Estimates, from a fitted model

# ML-estimated Debye temperature [K]; ML-estimated average volume per atom [Å³]
ZrGaRh2 347 15.38
InMn2Bi2 153 25.5
Ti6O5 (C2/m, #12) 607 10.88
LaFe4Co12 372 12.86
HoMgNi4 352 14.25
SiNi2Se4 263 18.78
Ti2MnGe3 433 15.23
CuPb6S4O18 258 14.38
B1.1Rh0.85Ir0.15 (P63/mmc, #194) 458 9.92
BaIr2Al2 248 20.4
TlNi2Te2 162 22.4
TaSe1.52S0.48 202 21.3
Ge0.4Bi7.6Te3 142 33.2
Na0.6Mn0.6Co0.4O2 430 11.39
NbAlPt2 213 15.42
TaSW2 267 16.03
RbLiSe 225 26.6
CdSi3 356 19.72
Pr(Sn3Fe)4 (Im-3, #204) 270 21.0
Cd3W2 257 18.77
Mn2Sb0.99Ge0.01 221 17.98
Fe0.6944Ho0.1736Ge2 389 15.76
Ag3OsClO5 157 16.28
Ag8SiSe6 151 21.9
Nb4NiB 445 14.72
Nb2AsB0.26C0.74 489 14.13
HoB2Pt2N 324 12.52
Mg4Fe7P6 495 13.14
Pd0.5W0.5 372 14.99
YPRh 312 17.38
Er2Mg6B2Pd9Pt3 260 15.50
Cr0.94Ni0.06 585 11.93